Machine-learning estimates, not calculations

Compound & Theory & Remark & Result \\
\hline
Tm$_2$O$_2$S(01-11) (P-3m1) grown on XeIF$_7$(001) (I4/m) & ML-predicted r²SCAN+rVV10 & - & work of interfacial separation 0.5 J m-2 \\
TiO$_2$(110) (P4$_2$/mnm) grown on InGaO$_3$(0001) (P6$_3$/mmc) & ML-predicted r²SCAN+rVV10 & - & work of interfacial separation 0.6 J m-2 \\
TaSe$_3$(001) (P2$_1$/m) grown on Cu$_2$O(110) (Pn-3m) & ML-predicted r²SCAN+rVV10 & this method failed a lab check: work of separation & work of interfacial separation 1 J m-2 \\
FeNi(001) (P4/mmm) grown on LiGa(110) (Fd-3m) & ML-predicted r²SCAN+rVV10 & - & work of interfacial separation 2.8 J m-2 \\
ZrB$_2$(10-11) (P6/mmm) grown on ZnTe(100) (F-43m) & ML-predicted r²SCAN+rVV10 & this method failed a lab check: work of separation & work of interfacial separation 1.3 J m-2 \\
Fm-3m Pb(100) on I4/mmm Sr4As2O(001) & ML-predicted r²SCAN+rVV10 & this method failed a lab check: work of separation & work of interfacial separation 0.7 J m-2 \\
HfGeTe$_4$(010) (Cmc2$_1$) grown on Li$_3$N(10-10) (P6/mmm) & ML-predicted r²SCAN+rVV10 & - & work of interfacial separation 0.4 J m-2 \\
Fm-3m Cu(110) on P-3m1 TiS2(0001) & ML-predicted r²SCAN+rVV10 & this method failed a lab check: work of separation & work of interfacial separation 1.6 J m-2 \\
Ti(0001) (P6$_3$/mmc) grown on TaN(10-10) (P-6m2) & ML-predicted r²SCAN+rVV10 & - & work of interfacial separation 4.7 J m-2 \\
Co$_2$MnSi(111) (Fm-3m) grown on ZnSe(111)A (F-43m) & ML-predicted r²SCAN+rVV10 & this method failed a lab check: work of separation & work of interfacial separation 2 J m-2 \\
ZrSi$_2$(010) (Cmcm) grown on MgTe(10-10) (P6$_3$mc) & ML-predicted r²SCAN+rVV10 & this method failed a lab check: work of separation & work of interfacial separation 1.1 J m-2 \\
CuSe$_2$(001) (Pnnm) grown on BaMg$_2$As$_2$(0001) (P-3m1) & ML-predicted r²SCAN+rVV10 & this method failed a lab check: work of separation & work of interfacial separation 0.9 J m-2 \\
MgPd(100) (Pm-3m) grown on Cu$_3$Al(100) (Pmmn) & ML-predicted r²SCAN+rVV10 & - & work of interfacial separation 3.2 J m-2 \\
P3121 BaZnO2(01-12) on Ima2 Ba2In2O5(100) & ML-predicted r²SCAN+rVV10 & - & work of interfacial separation 2.1 J m-2 \\
CoGa(110) (Pm-3m) grown on ZrAl$_3$(101) (I4/mmm) & ML-predicted r²SCAN+rVV10 & - & work of interfacial separation 3.1 J m-2 \\
ScPtSb(110) (F-43m) grown on KNdTe$_2$(10-14) (R-3m) & ML-predicted r²SCAN+rVV10 & - & work of interfacial separation 0.8 J m-2 \\
BiF$_3$(010) (Pnma) grown on Sb$_2$Te$_3$(0001) (R-3m) & ML-predicted r²SCAN+rVV10 & - & work of interfacial separation 0.2 J m-2 \\
Ti$_3$Se$_4$(10-10) (P6$_3$/m) grown on ThS$_2$(011) (Pnma) & ML-predicted r²SCAN+rVV10 & this method failed a lab check: work of separation & work of interfacial separation 1.1 J m-2 \\
Li$_3$N(11-20) (P6/mmm) grown on MoO$_3$(100) (Pnma) & ML-predicted r²SCAN+rVV10 & - & work of interfacial separation 1.6 J m-2 \\
Ir(111) (Fm-3m) grown on Sc$_2$C(0001) (P-3m1) & ML-predicted r²SCAN+rVV10 & - & work of interfacial separation 4.9 J m-2 \\
CuAu(101) bonded to α-cristobalite-type SiO$_2$(111) & ML-predicted r²SCAN+rVV10 & this method failed a lab check: a work of adhesion's change between two substrates & work of separation (WoS) 0.5 J m-2 \\
HoTl(110) (Pm-3m) grown on MgSc$_2$S$_4$(100) (Fd-3m) & ML-predicted r²SCAN+rVV10 & this method failed a lab check: work of separation & work of interfacial separation 1.4 J m-2 \\
CaBr$_2$(010) (Pnnm) grown on SnO$_2$(110) (P4$_2$/mnm) & ML-predicted r²SCAN+rVV10 & - & work of interfacial separation 1.2 J m-2 \\
ThRh$_3$(111) (Pm-3m) grown on AgGaSe$_2$(103) (I-42d) & ML-predicted r²SCAN+rVV10 & this method failed a lab check: work of separation & work of interfacial separation 2.5 J m-2 \\
NbB(111) (Cmcm) grown on TiAl$_3$(001) (I4/mmm) & ML-predicted r²SCAN+rVV10 & - & work of interfacial separation 4.2 J m-2 \\
TiAl(101) bonded to LaInO$_3$(010) & ML-predicted r²SCAN+rVV10 & this method failed a lab check: a work of adhesion's change between two substrates & work of separation (WoS) 3.3 J m-2 \\
CoSn$_2$(100) (I4/mcm) grown on CuGaS$_2$(103) (I-42d) & ML-predicted r²SCAN+rVV10 & this method failed a lab check: work of separation & work of interfacial separation 1.1 J m-2 \\
Sc(0001) bonded to MoO$_2$(−101) & ML-predicted r²SCAN+rVV10 & this method has passed no lab check, and failed one on pairs that react & work of separation (WoS) 4 J m-2 \\
Li(110) bonded to CaWO$_4$(112) & ML-predicted r²SCAN+rVV10 & this method failed a lab check: a work of adhesion's change between two substrates & work of separation (WoS) 1.1 J m-2 \\